Learned estimates of DFT results for real and hypothetical materials (not calculations):

| Formula | Space group | Theory | Estimated energy gap [eV] |
|---|---|---|---|
| triclinic Ag3Pa4LiS3O9 | P-1, triclinic | ML-HSE | 2.42 |